Estimates, from a fitted model

For each compound: ML-estimated energy of formation [eV/at.]; ML-estimated melting temperature [kelvin]; ML-estimated shear modulus [GPa]
OsBr₄ -0.31, 503, 7.4
Cd3FeF9 [Pnma] -2.5, 1067, 28.0
Sr₁₀PtWRh₆ -0.29, 1097, 16.9
Sr₂PCl -1.9, 1710, 22.9
PtF₃ -1.2, 709, 16.2
BeAg₂F₄ -2.1, 758, 10.6
Ta₀.₉₁Ti₂.₀₉O₆ -3.2, 2100, 99
W3N -0.15, 2566, 139
AgSe -0.10, 867, 11.2
Sc₂As₅F₂₁ -2.7, 456, 9.4
NaIO2H2 -1.1, 547, 9.1
CsInFe₂S₄ -0.9, 1300, 14.8
PtBr -0.21, 778, 11.3
NaBaFO -2.9, 1483, 30.1
Y5Ni24 -0.34, 1719, 69
SmTe₅ -0.70, 1049, 15.4
BaCrNi₃O₇ -1.8, 1599, 45.6
CuHg₂ -0.01, 572, 17.5
Sr₄F₆O -4.0, 1787, 37.2
Ni₁.₉₇Ir₀.₀₃MnIn -0.24, 1421, 37.6
LiTl₃S₂ -0.58, 752, 9.5
Cs2NaPrCl6 -2.5, 1055, 10.6
MnHCl₂O₂ -1.2, 447, 10.7
SnI₃ [#167] -0.43, 431, 5.5